Estimates, from a fitted model

Columns: ML-estimated modulus of compression [gigapascals]; ML-estimated volume per atom [Å³ per atom]; ML-estimated melting temperature [K]
Pt$_2$Al$_7$Ce, 110 17.8 1686
SiH$_4$S$_2$O$_{10}$, 32 10.3 572
Co$_3$Nb$_3$KLi$_3$O$_{14}$, 120 11.1 1610
MnDyB$_4$, 200 9.7 2387
TbTi2C, 100 17.4 1895
P63/mmc TmMg2, 48 25 1166
Zr6SiAl4C8, 180 12.9 2431
SiRu2, 250 13.1 2018